Q: What does ML-r²SCAN give for GaNbPt [F$\bar{4}$3m, cubic] (remark: without LO-TO splitting)?
A: The top optical phonon is 220 cm⁻¹.

Task: estimate the ML-r²SCAN result for Mg$_3$Nb$_2$O$_9$Zn [C2/m, monoclinic] (remark: without LO-TO splitting).
Answer: top optical phonon 839 cm⁻¹